Machine-learning estimates, not calculations

ML-estimated HSE run on cubic scandium oxide, (Cr(i) + Li(i)) complex finished: binding energy (positive if they attract) (Cr_i(-1) + Li_i(+1) → Cr_i–Li_i(0)) = 0.64 eV
ML-estimated r²SCAN run on cubic yttrium oxide [Ia-3, cubic], V(Y)-mediated Li(Y) diffusion, bixbyite, 5- charge state finished: migration barrier = 1.86 eV
estimated r²SCAN run on cubic zinc selenide [F-43m, cubic], bromine hopping between interstitial positions, zinc-blende, 1+ charge state finished: migration barrier = 0.63 eV
surrogate HSE run on monoclinic gallium oxide, (C(Ga) + K(i)) complex finished: binding energy (positive if they attract) (Fermi level at the conduction band's bottom) = 0.81 eV
ML-estimated HSE run on cubic silicon carbide [F-43m, cubic], phosphorus hopping between interstitial positions, 3C, neutral charge state finished: migration barrier = 1.57 eV
surrogate HSE run on bixbyite In2O3 [Ia-3], Be on In's site next to Te on O's site finished: binding energy (positive if they attract) (between neutral defects) = 1.87 eV
ML-predicted HSE run on hafnon (hafnium silicate), (O(Si) + W(Hf)) complex (remark: shallow levels aren't counted) finished: transition level below conduction band (-1/-2) = 2.84 eV
ML-estimated r²SCAN run on tetragonal titanium dioxide [P42/mnm, tetragonal], V(Ti)-mediated Zn(Ti) diffusion, rutile, 6- charge state finished: migration barrier = 1.53 eV
ML-HSE run on monoclinic IGZO [P2/m, monoclinic], (Sn(In) + N(i)) complex, ordered alloy phase finished: binding energy (positive if they attract) (Sn_In(+1) + N_i(-1) → Sn_In–N_i(0)) = 0.48 eV
ML-HSE run on orthorhombic hafnium oxide [Pca21, orthorhombic], (P(Hf) + Cr(i)) complex finished: binding energy (positive if they attract) (P_Hf(+1) + Cr_i(0) → P_Hf–Cr_i(+1)) = 1.32 eV
surrogate HSE run on ZrSiO4 [I41/amd], Ta on Si's site next to interstitial C (remark: shallow levels aren't counted) finished: transition level above valence band (+5/+3) = 2.15 eV
surrogate HSE run on alpha-tin monoxide [P4/nmm, tetragonal], (Ge(Sn) + Sc(Sn)) complex finished: binding energy (positive if they attract) (Fermi level at the conduction band's bottom) = 0.04 eV
ML-HSE run on CaF2 [Fm-3m], Li on Ca's site next to Ti on Ca's site (remark: shallow levels aren't counted) finished: transition level below conduction band (0/-1) = 2.65 eV
ML-HSE run on zinc blende SiGe, (N(Si) + H(i)) complex, ordered alloy phase finished: binding energy (positive if they attract) (N_Si(0) + H_i(-1) → N_Si–H_i(-1)) = 1.22 eV
estimated HSE run on hexagonal La2O3 [P-3m1], Ca on La's site next to N on O's site finished: binding energy (positive if they attract) (Ca_La(-1) + N_O(+2) → Ca_La–N_O(+1)) = 0.67 eV
estimated HSE run on monoclinic zirconia, (V(O) + V(Zr)) complex finished: binding energy (positive if they attract) (v_O(+2) + v_Zr(-1) → v_O–v_Zr(+1)) = 1.83 eV
ML-HSE run on hexagonal gallium nitride, (C(Ga) + Y(Ga)) complex (remark: shallow levels aren't counted) finished: transition level above valence band (+2/+1) = 0.35 eV
ML-HSE run on silicon-I, (C(Si) + Si(i)) complex finished: binding energy (positive if they attract) (C_Si(0) + Si_i(0) → C_Si–Si_i(0)) = 1.39 eV
surrogate r²SCAN run on NiSi2 [Fm-3m], S migration by the vacancy mechanism, fluorite-type, on Si's site, paired with a vacancy of Si finished: migration barrier = 1.47 eV
surrogate HSE run on β-silicon nitride, (Br(N) + Te(N)) complex finished: binding energy (positive if they attract) (Br_N(-2) + Te_N(-1) → Br_N–Te_N(-3)) = -0.06 eV
surrogate HSE run on w-aluminum nitride, (Ga(Al) + Sr(Al)) complex finished: binding energy (positive if they attract) (Ga_Al(0) + Sr_Al(0) → Ga_Al–Sr_Al(0)) = 0.07 eV
surrogate HSE run on alpha-alumina [R-3c, rhombohedral], (Br(O) + Cu(Al)) complex finished: binding energy (positive if they attract) (Fermi level at the conduction band's bottom) = 0.63 eV
ML-predicted HSE run on 2H-molybdenum disulfide [P63/mmc, hexagonal], (O(i) + S(i)) complex finished: binding energy (positive if they attract) (O_i(0) + S_i(+2) → O_i–S_i(+2)) = 0.51 eV
ML-estimated r²SCAN run on cubic magnesium oxide [Fm-3m, cubic], cobalt hopping between interstitial positions, rock-salt, 2+ charge state finished: migration barrier = 0.48 eV